Machine-learning estimates, not calculations

With ML-estimated HSE06, we obtain for one Sb atom in place of a host Si atom and Mn at an interstitial site on neighbouring sites in diamond cubic Si (Fd-3m) a binding energy of the pair in charge state +1 of 0.07 eV. Calculations on Li substituting for B and B occupying one N site on neighbouring sites in h-BN (P63/mmc) with ML-HSE06 yield a binding energy of the pair in charge state 0 of 3.84 eV. Calculations on Cl at a site normally held by S directly beside Ca on the W sublattice in 2H-WS2 with ML-HSE06 yield a binding energy (positive if they attract) (between neutral defects) of 2.25 eV. With surrogate HSE06, we obtain for an extra, interstitial potassium atom beside a F_i interstitial in baddeleyite (ZrO2) a stabilization energy of the pair in F_i(0) + K_i(+1) → F_i–K_i(+1) of 0.43 eV. With ML-predicted HSE06, we obtain for the Sc_Al-V_Al complex in α-Al2O3 a binding energy (attraction positive) for Sc_Al(0) + v_Al(-1) → Sc_Al–v_Al(-1) of 0.68 eV. Calculations on Hf in place of one O atom next to La in place of one Hf atom in monoclinic HfO2 (P21/c) with surrogate HSE06 yield a binding energy (positive if they attract) (Fermi level at the conduction band's bottom) of 0.15 eV. With surrogate HSE06, we obtain for the As_C-Zn_C pair in diamond (remark: shallow levels aren't counted) a transition level above valence band (0/-1) of 2.58 eV. Calculations on Hf migration by the interstitial mechanism in GaP (F-43m) (zinc-blende, charge 0) with estimated HSE06 yield a kinetic barrier to long-range diffusion of 1.61 eV. With ML-predicted HSE06, we obtain for the +2 state of Si_Ga bound to a nearest-neighbour Ga vacancy in GaSb (F-43m) (zinc-blende) a rate-limiting migration barrier of 2.02 eV. Calculations on mobile interstitial Se carrying total charge +2 in Ga2O3 (C2/m) (β-phase) with estimated HSE06 yield an activation energy for migration of 0.68 eV. With ML-HSE06, we obtain for a nearest-neighbor pair of Lu on the Ga site and a Ca atom occupying a Zn site in InGaZnO4 (P2/m) (an ordered alloy) a pair binding energy at total charge 0 of 0.02 eV. Calculations on substitutional Cu on the Zn site as a nearest neighbour of the Hf_Zn substitutional defect in wurtzite ZnO with surrogate HSE06 yield a stabilization energy of the pair in Cu_Zn(0) + Hf_Zn(+2) → Cu_Zn–Hf_Zn(+2) of 0.14 eV. Calculations on a nearest-neighbor pair of La replacing a C atom and an Ag_Si substitution in 4H-SiC with ML-predicted HSE06 yield a binding energy (positive if they attract) (between neutral defects) of 3.9 eV. With surrogate hybrid DFT (HSE06), we obtain for vanadium replacing Si paired with a Ge-site vacancy in zinc blende Si₀.₅Ge₀.₅ (atomically ordered alloy) a pairing energy (vanadium_{Si}[-] + V_{Ge}[2-] ⇌ (vanadium_{Si}–V_{Ge})[3-], positive if bound) of 1.21 eV. Calculations on interstitial Li next to interstitial Li in diamond-cubic Ge with ML-estimated HSE06 yield a binding energy of the +2 complex of -0.24 eV. With surrogate HSE06, we obtain for substitutional S on the O sublattice diffusing with a O vacancy carrying total charge 0 in GeO2 (rutile) a rate-limiting migration barrier of 4.42 eV. With surrogate r2SCAN, we obtain for the Au interstitial in the -1 charge state in rhombohedral LaAlO3 a migration barrier of 1.25 eV. Calculations on an interstitial C atom with Sn on the Si sublattice as its nearest neighbour in hafnon, HfSiO4 with ML-HSE06 (remark: shallow levels aren't counted) yield a -2/-3 ionization level above the VBM of 6.52 eV. With surrogate HSE06, we obtain for the Ga_O-O_i complex in hexagonal La2O3 (remark: shallow levels aren't counted) a thermodynamic charge transition level (-1/-3) from the valence band of 3.68 eV. With ML-predicted HSE06, we obtain for Ca in place of one In atom paired with a Ca atom occupying an In site in bixbyite In2O3 (Ia-3) (remark: shallow levels aren't counted) a ε(-1/-2) − E_V of 1.41 eV. With ML-r2SCAN, we obtain for Sc(i) carrying total charge +3 in SrTiO3 (I4/mcm) (tetragonal) a hopping barrier for long-range diffusion of 1.63 eV. Calculations on the 1NN complex of P occupying one Zr site with substitutional Ga on the Zr site in Hf0.5Zr0.5O2 in hafnia's polar orthorhombic form, with Hf and Zr in alternate (001) planes with ML-predicted HSE06 yield a binding energy of the complex formed via Ga_Zr(-1) + P_Zr(-1) → Ga_Zr–P_Zr(-2) of 0.25 eV. With estimated HSE06, we obtain for an interstitial Cu atom next to a single O interstitial in wurtzite BeO a fixed-charge binding energy (q = +1) of 0.68 eV. With ML-predicted HSE06, we obtain for an extra, interstitial hydrogen atom beside gallium replacing a sulfur atom in bulk 2H-MoS2 a complex binding energy, Ga_S(0) + H_i(+1) → Ga_S–H_i(+1) of 0.58 eV.